Approximate values: calculated results with some random noise added.

Based on approximate DFT (r2SCAN), the metastable (0/1−) thermodynamic transition level above the valence band edge for Zr on Y's site next to interstitial O in cubic Y2O3 (Ia-3) is estimated at about 0.4 eV.
For the (0/2−) thermodynamic transition level below the conduction band edge for a Be substitutional next to a C interstitial in C (#227) (remark: Be_C–C_i(0) has rearranged away from the named sites), the approximate hybrid DFT (HSE06) value is about 0.66 eV.
With exchange and correlation described by approximate r2SCAN (VASP, relaxed), the ΔΦ<sub>Bn</sub> for As for Si in plane 1 (site 2, with 2 Ge and 2 Si as neighbours) at a contact of amorphous Ti0.50(Si,Ge)0.50 on Si0.5Ge0.5, sample 11 is -0.66 eV.
The predicted E<sub>c</sub>(GdInO<sub>3</sub>) - E<sub>c</sub>(Zn<sub>2</sub>SnO<sub>4</sub>) for hexagonal GdInO<sub>3</sub>(10-10) grown on orthorhombic Zn<sub>2</sub>SnO<sub>4</sub>(001) [spinel (100)] (remark: 4f levels left out), using approximate r2SCAN+rVV10 with HSE06 band edges, is about 0.78 eV.
Q: What is the approximate hybrid DFT (HSE06) migration barrier along [0 1 0] for Be migration by the interstitial mechanism in Al2O3 (C2/m, θ-phase, charge +2)? A: about 0.93 eV.
Question: For a substitutional Li impurity at the Ga site next to a substitutional Zn impurity at the Ga site in beta-Ga<sub>2</sub>O<sub>3</sub> (#12), what is the binding energy (Li<sub>Ga</sub> (q = 0) + Zn<sub>Ga</sub> (q = -1) → (Li<sub>Ga</sub>-Zn<sub>Ga</sub>) (q = -1), > 0 is attractive) in approximate hybrid DFT (HSE06)? Answer: about 0.37 eV.
Checked the approximate DFT (r2SCAN) energy of partitioning from In<sub>0.5</sub>Ga<sub>0.5</sub>P into In<sub>0.5</sub>Al<sub>0.5</sub>P for F as an interstitial at the interface of In0.5Al0.5P on In0.5Ga0.5P(001) (1.55×10¹⁴ per cm²) and got -0.6 eV.
The E<sub>v</sub>(BaS<sub>3</sub>) - E<sub>v</sub>(RbH) obtained with approximate r2SCAN+rVV10 with HSE06 band edges for P-421m BaS3(001) on Fm-3m RbH(100) is -1.77 eV.
Using approximate r2SCAN+rVV10 with HSE06 band edges, we find that the E<sub>c</sub>(YOBr) - E<sub>c</sub>(SnSe<sub>2</sub>) for the 2D heterostructure YOBr/SnSe<sub>2</sub> is 2.6 eV.
The table lists the approximate r2SCAN (Ansatz, relaxing) GB segregation energy E<sub>seg</sub> per defect for a Σ13(510) grain boundary in Mo with S in hole 1 and S for its tight atom as -2.3 eV.
